Machine-learning estimates, not calculations

formula, functional, work of interfacial separation [J m⁻²]
Fm-3m Rh2P(100) on Pnma Ni2Si(100), ML-predicted r²SCAN+rVV10, 4.43